All results below come from a machine-learned surrogate that estimates what the named method would give; none is a calculation or measurement. Some random noise has been added.

According to estimated r2SCAN, the relaxed separation work for Co(0001) in contact with orthorhombic perovskite-type LaScO3(100) across an interface containing 8.7 atoms of H per square nanometre (remark: not checked against measurements) equals 1.0 J/m2.
With estimated r2SCAN, the interface segregation energy for Zn on the Si sublattice at the CaGe2/Si(111) interface (remark: an idealized interface) is about -0.67 eV.
The estimated r2SCAN result for the segregation energy of the NbSi2/SiGe(110) interface with Pd at an interstitial site (remark: an idealized interface) is about -1.85 eV.
When the first-neighbour pair formed by Ti at an interstitial site and an interstitial Ni atom in Ge is treated with estimated HSE06, the pair binding energy (energy of the isolated neutral defects minus that of the neutral pair) is 1.5 eV.
For reference, the estimated r2SCAN+rVV10 relaxed work of adhesion for the Cr(110)/Zr-ended 211 MAX-type Zr2SnC(0001) boundary decorated with 9.2 atoms/nm² of S (remark: this method has passed no lab check, and failed one on pairs that react) is about 2.71 J/m2.
Estimated HSE06 | the defect in silicon made by adding the Na interstitial to a monovacancy with four Mg substituted in its first shell | neutral-interstitial binding energy | 1.81 eV
We consider an extra S atom between lattice sites and substitutional Cu on the Ge site on neighbouring sites in SiGe, for which the estimated HSE06 pair binding energy (neutral charge states, negative if unbound) is 1.40 eV.
For Sn occupying one Si site adjacent to Ca on a host lattice site in silicon, the estimated HSE06 association energy (energy released on pairing, with all species neutral) is 0.1 eV.
What does estimated r2SCAN give for the impurity-modified work of separation of a film of Cu(111) on baddeleyite-type HfO2(111) with 4.1 atoms/nm² of Cl at the interface (remark: not checked against measurements)? 0.1 J/m2.
With the estimated HSE06 functional, the pair binding energy (energy of the isolated neutral defects minus that of the neutral pair) for an interstitial Na atom immediately neighbouring a single Sb atom replacing Ge in SiGe, ordered as zinc blende (the real alloy is random) works out to 0.4 eV.
The estimated r2SCAN prediction for the work of separation (relaxed, with the impurity staying on whichever surface gives the lower energy) of Cu3Au(111) on VB(101) (CrB structure) with B impurities at 8.9e14 cm⁻² trapped beneath the film (remark: not checked against measurements) is 2.6 J/m².
Applied to the Ag(001)/PtCoO2(01-12) (delafossite structure) stack with Al at a dose of 1.0e15 cm^-2 between the layers (remark: not checked against measurements), estimated r2SCAN gives the relaxed work of adhesion as 2.13 J/m².
The short answer is that the estimated r2SCAN+rVV10 work of separation for the RuAl(110)/orthorhombic perovskite-type YAlO3(100) junction incorporating 0.67 ML of S (remark: this method failed a lab check: a work of adhesion's change between two substrates) is about 0.60 J/m².
The relaxed interfacial work of separation obtained with estimated r2SCAN+rVV10 for Bi(0001) in contact with rutile-type SiO2(110) across an interface containing B at a dose of 1.0e15 cm^-2 (remark: this method failed a lab check: a work of adhesion's change between two substrates) is 0.2 J/m2.
The estimated HSE06 binding energy (cost of moving the two defects far apart, all species neutral) for the Cr_Zr substitutional defect directly beside the Zn_Hf substitutional defect in Hf0.5Zr0.5O2 in hafnia's polar orthorhombic form, with Hf and Zr in alternate (001) planes is 1.67 eV.
